Machine-learning estimates for real and hypothetical materials (not simulated directly)

Task: estimate the ML-r2SCAN+rVV10 result for 1L SnS2/TaN(100).
Answer: energy per unit area to separate the interface into unrelaxed slabs 4.62 J/m2

Task: estimate the ML-r2SCAN+rVV10 result for 1L GaTe/Hf(0001).
Answer: energy per unit area to separate the interface into unrelaxed slabs 1.83 J/m2

Q: What does ML-r2SCAN+rVV10 give for monolayer SnO on Ti3C2Cl2?
A: The energy per unit area to separate the interface into unrelaxed slabs is 0.19 J/m2.

Q: What does ML-r2SCAN+rVV10 give for monolayer SnSe2 on Co(10-10)?
A: The energy per unit area to separate the interface into unrelaxed slabs is 4.91 J/m2.

Task: estimate the ML-r2SCAN+rVV10 result for 1L BiOI/RuAl(110).
Answer: energy per unit area to separate the interface into unrelaxed slabs 0.70 J/m2

Q: What does ML-r2SCAN+rVV10 give for 1L MoSi2N4/Td-WTe2?
A: The energy per unit area to separate the interface into unrelaxed slabs is 0.26 J/m2.

Q: What does ML-r2SCAN+rVV10 give for 1L ZrNCl/Cu(100)?
A: The energy per unit area to separate the interface into unrelaxed slabs is 0.44 J/m2.

Task: estimate the ML-r2SCAN+rVV10 result for 1L SnS/NiSi2(111).
Answer: energy per unit area to separate the interface into unrelaxed slabs 0.92 J/m2

Q: What does ML-r2SCAN+rVV10 give for monolayer α-In2Se3 (tetrahedral In down) on Ti3C2Cl2?
A: The energy per unit area to separate the interface into unrelaxed slabs is 0.22 J/m2.

Q: What does ML-r2SCAN+rVV10 give for 1L Bi2Te3/As(0001)?
A: The energy per unit area to separate the interface into unrelaxed slabs is 0.28 J/m2.

Q: What does ML-r2SCAN+rVV10 give for 1L BiOBr/Sn(101)?
A: The energy per unit area to separate the interface into unrelaxed slabs is 0.26 J/m2.

Task: estimate the ML-r2SCAN+rVV10 result for monolayer MoSSe (Se side down) on In(001).
Answer: energy per unit area to separate the interface into unrelaxed slabs 0.41 J/m2

Q: What does ML-r2SCAN+rVV10 give for 1L SnS2/TaSe2?
A: The energy per unit area to separate the interface into unrelaxed slabs is 0.24 J/m2.

Q: What does ML-r2SCAN+rVV10 give for 1L phosphorene/Sb(01-12)?
A: The energy per unit area to separate the interface into unrelaxed slabs is 0.40 J/m2.

Task: estimate the ML-r2SCAN+rVV10 result for monolayer InSe on Pt(100).
Answer: energy per unit area to separate the interface into unrelaxed slabs 1.39 J/m2

Task: estimate the ML-r2SCAN+rVV10 result for 1L GaTe/Ga(010).
Answer: energy per unit area to separate the interface into unrelaxed slabs 0.41 J/m2